Estimates from a network trained on simulations for known or invented materials (not simulated directly).

We ran ML-r2SCAN meta-GGA on a dilute Ge solute in Ta [Im-3m] and found that its heat of solution ΔH_sol from the pure element is -0.56 eV. When a dilute In solute in beta-Ti is calculated with ML-r2SCAN meta-GGA, the heat of solution ΔH_sol from the pure element is -0.79 eV. We ran ML-r2SCAN meta-GGA on a dilute Mn solute in fcc Cu and found that its heat of solution ΔH_sol from the pure element is 0.16 eV. We ran ML-r2SCAN meta-GGA on a dilute Mg solute in Ir [Fm-3m, No. 225] and found that its heat of solution ΔH_sol from the pure element is -0.77 eV. When a dilute Ag solute in Pd [Fm-3m, No. 225] is calculated with ML-r2SCAN meta-GGA, the heat of solution ΔH_sol from the pure element is -0.01 eV. When a dilute La solute in Ag [Fm-3m] is calculated with ML-r2SCAN meta-GGA, the heat of solution ΔH_sol from the pure element is 0.04 eV. We ran ML-r2SCAN meta-GGA on a dilute Zn solute in Mo [Im-3m, No. 229] and found that its heat of solution ΔH_sol from the pure element is 0.47 eV. We ran ML-r2SCAN meta-GGA on a dilute Cu solute in Bi [Fm-3m, No. 225] and found that its heat of solution ΔH_sol from the pure element is 1.06 eV. We ran ML-r2SCAN meta-GGA on a dilute La solute in Sn [I4_1/amd, No. 141] and found that its heat of solution ΔH_sol from the pure element is -1.61 eV.